Values estimated by a neural network.

- C8H13N3O5 (P21): ML-r²SCAN+rVV10 hole effective mass mp* 10 m₀
- Mn3ZrN6Te2O24 (R3): ML-r²SCAN+U hole effective mass mp* 13 m₀
- K3Ge2Nb3O13 (P-62m): ML-DFT (r2SCAN) hole effective mass mp* 6 m₀
- SrCaF4 (strontium calcium fluoride) (P4/mmm): ML-DFT (r2SCAN) hole effective mass mp* 3 m₀
- P13H9BrO3 (P-1): ML-r²SCAN+rVV10 hole effective mass mp* 4 m₀
- Cs2KGdCl6 (Fm-3m): ML-r²SCAN+rVV10 hole effective mass mp* 3 m₀
- Ge4H22Cl3O10Pr (P-1): ML-r²SCAN+rVV10 hole effective mass mp* 7 m₀
- Zn6SbBrO12 (R-3): ML-DFT (r2SCAN) hole effective mass mp* 3 m₀
- Mg4As3P (Pmm2): ML-r²SCAN+rVV10 hole effective mass mp* 0.5 m₀
- Sr2VRhO6 (C2/m): ML-r²SCAN+U hole effective mass mp* 2.6 m₀
- RaHfHgWO7 (C2): ML-r²SCAN+U hole effective mass mp* 2.7 m₀
- C14H15BrN2O (P-1): ML-r²SCAN+rVV10 hole effective mass mp* 8 m₀
- Sr4(BO3)2(O2) (P-1): ML-DFT (r2SCAN) hole effective mass mp* 7 m₀
- Gd3ScAl4O12 (gadolinium scandium aluminum oxide) (C2/m): ML-r²SCAN+rVV10, averaged at 300 K ⟨mh*⟩ 2.6 m₀
- ScHS (P63/mmc): ML-DFT (r2SCAN) hole effective mass mp* 0.28 m₀
- KSbCl4 (C2/c): ML-r²SCAN+rVV10 hole effective mass mp* 3.0 m₀
- YPbO4 (Cccm): ML-r²SCAN+U hole effective mass mp* 2.6 m₀
- Cs2RhAgH6 (P-3m1): ML-DFT (r2SCAN) hole effective mass mp* 4 m₀
- Na2Sc2USe6 (sodium scandium uranium selenide) (C2/m): ML-r²SCAN+rVV10 hole effective mass mp* 9 m₀
- K2BaThSe4 (P2/m): ML-r²SCAN+rVV10 hole effective mass mp* 1.3 m₀
- C24H42Cl2N2S2Si2 (P-1): ML-r²SCAN+rVV10 hole effective mass mp* 10 m₀
- BaLiLu3W3O15 (P-1): ML-DFT (r2SCAN) hole effective mass mp* 6 m₀
- Sr4MnRuO8 (Cmmm): ML-r²SCAN+U hole effective mass mp* 1.5 m₀
- Sc2Al2CO4 (P1): ML-DFT (r2SCAN) hole effective mass mp* 1.3 m₀
- In2SnSe3 (P21/m): ML-r²SCAN+rVV10 hole effective mass mp* 0.5 m₀
- K9Zr4Ag3O16 (potassium zirconium silver oxide) (P21/c): ML-r²SCAN+U hole effective mass mp* 7 m₀
- K4PPt2N9Cl4O17 (P1): ML-DFT (r2SCAN) hole effective mass mp* 7 m₀
- C5H8F4N2O (C2/c): ML-r²SCAN+rVV10 hole effective mass mp* 10 m₀
- PbNiUO6 (lead nickel uranium oxide) (P312): ML-r²SCAN+U hole effective mass mp* 2.9 m₀
- CaV2O(PO4)2 (Pnma): ML-r²SCAN+U hole effective mass mp* 4 m₀
- Na2AgPS4 (I-4): an ML model of a calculation of effective masses (r²SCAN on HSE06+D3's structure, without spin-orbit coupling) ⟨mh*⟩ 1.5 m₀
- NpVCl6 (neptunium vanadium chloride) (C2/m): ML-r²SCAN+U+rVV10 hole effective mass mp* 9 m₀